According to ML-DFT (r2SCAN), bismuth in hexagonal close-packed cobalt at 550 K has a free energy of segregation to grain boundaries of -0.96 eV. According to ML-DFT (r2SCAN), Be in Cu at 700 K has a free energy of segregation to grain boundaries of -0.40 eV. According to ML-DFT (r2SCAN), the Cu host with Mg solute at T = 650 K has a free energy of segregation to grain boundaries of -0.46 eV. According to ML-DFT (r2SCAN), the Ni host with P solute at T = 750 K has a free energy of segregation to grain boundaries of -1.02 eV. At the ML-DFT (r2SCAN) level, the Ni host with Ir solute at T = 700 K shows a free energy of segregation to grain boundaries of -0.21 eV. According to ML-DFT (r2SCAN), the Ru host with I solute at T = 750 K has a free energy of segregation to grain boundaries of -1.42 eV. At the ML-DFT (r2SCAN) level, Al in Pd at 750 K shows a free energy of segregation to grain boundaries of -0.16 eV. At the ML-DFT (r2SCAN) level, the Pt host with Ba solute at T = 550 K shows a free energy of segregation to grain boundaries of -1.98 eV.